Compound  Theory  Remark  Work of separation [J/m²]
Ti(10-11) [P6_3/mmc]/Sb2Te(0001) [P-3m1], lattice match 2  ML-r²SCAN+rVV10  this method failed a lab check  2.45
HoAs(100) [Fm-3m]/ZnS(100) [F-43m]  ML-r²SCAN+rVV10  this method failed a lab check  0.96
BaMoO3(111) [Pm-3m]/TaN(100) [Fm-3m]  ML-r²SCAN+rVV10  this method failed a lab check  2.38
BP(110) [F-43m]/AgInTe2(001) [I-42d]  ML-r²SCAN+rVV10  this method failed a lab check  0.99
Ni(111) [Fm-3m]/Ba2MgWO6(111) [Fm-3m]  ML-r²SCAN+rVV10  this method failed a lab check  1.02
KMgF3(100) [Pm-3m]/BiOBr(001) [P4/nmm]  ML-r²SCAN+rVV10  this method failed a lab check  0.29
P4/mmm FePd(100) on Amm2 BaTiO3(100)  ML-r²SCAN+rVV10  this method failed a lab check  2.15
In(001) [I4/mmm]/BN(0001) [P6_3/mmc]  ML-r²SCAN+rVV10  this method failed a lab check  0.33
Ba3In2O6(001) [I4/mmm]/ZnSnO3(11-20) [R3c]  ML-r²SCAN+rVV10  this method failed a lab check  1.39
PrMg(110) [Pm-3m]/PbTe(100) [Fm-3m]  ML-r²SCAN+rVV10  this method failed a lab check  1.45
CaF2(111) [Fm-3m]/KMgH3(110) [Pm-3m]  ML-r²SCAN+rVV10  this method failed a lab check  0.82
LaYO3(110) [Pnma]/CdSiAs2(110) [I-42d]  ML-r²SCAN+rVV10  this method failed a lab check  1.41
MoP(10-10) [P-6m2]/K2O(111) [Fm-3m], lattice match 2  ML-r²SCAN+rVV10  this method failed a lab check  0.62
Ta2Se(001) [P4/nmm]/Zn(0001) [P6_3/mmc], lattice match 2  ML-r²SCAN+rVV10  this method failed a lab check  0.54
SiTe2(10-10) [P-3m1]/SmSI(0001) [R-3m]  ML-r²SCAN+rVV10  this method failed a lab check  0.15
I41/amd ScPO4(110) on F-43m CdS(110)  ML-r²SCAN+rVV10  this method failed a lab check  0.40
TiW(111) [Fd-3m] [bcc (111)]/SnO2(100) [P4_2/mnm]  ML-r²SCAN+rVV10  this method failed a lab check  4.75
Mo2C(101) [Pbcn]/Cu2ZnSnS4(001) [I-4]  ML-r²SCAN+rVV10  this method failed a lab check  3.17
BaSe3(001) [P-42_1m]/Cs2PbCl6(110) [Fm-3m]  ML-r²SCAN+rVV10  this method failed a lab check  0.36
F-43m GaAs(100) on C2/m Ga4GeO8(20-1)  ML-r²SCAN+rVV10  this method failed a lab check  0.62
C2/c SrGeO3(10-1) on P43212 Y2Ge2O7(001)  ML-r²SCAN+rVV10  this method failed a lab check  1.08
GeF2(100) [P2_12_12_1]/In2Ge2O7(010) [C2/m]  ML-r²SCAN+rVV10  this method failed a lab check  1.05
TiS2(0001) [P-3m1]/CuAl(11-2) [C2/m]  ML-r²SCAN+rVV10  this method failed a lab check  1.29
Nb3S4(10-10) [P6_3/m]/K3AuO(110) [Pm-3m]  ML-r²SCAN+rVV10  this method failed a lab check  1.36
YScO3(100) [Pnma]/CaMg2Sb2(0001) [P-3m1]  ML-r²SCAN+rVV10  this method failed a lab check  1.09
Ti2AlC(0001) [P6_3/mmc]/CaO(100) [Fm-3m]  ML-r²SCAN+rVV10  this method failed a lab check  1.13
YB6(111) [Pm-3m]/Cu2GeTe3(010) [Imm2]  ML-r²SCAN+rVV10  this method failed a lab check  0.64
I41/amd Sn(110) on Pnma SrGd2O4(001)  ML-r²SCAN+rVV10  this method failed a lab check  0.81
NaBr(110) [Fm-3m]/CuAlSe2(101) [I-42d]  ML-r²SCAN+rVV10  this method failed a lab check  0.47
I4/mmm VNi3(101) on Fm-3m BaF2(110)  ML-r²SCAN+rVV10  this method failed a lab check  1.13
FeNi(101) [P4/mmm]/MgBr2(0001) [P-3m1]  ML-r²SCAN+rVV10  this method failed a lab check  0.31
ZnTe(110) [F-43m]/Ge(100) [Fd-3m]  ML-r²SCAN+rVV10  this method failed a lab check  0.92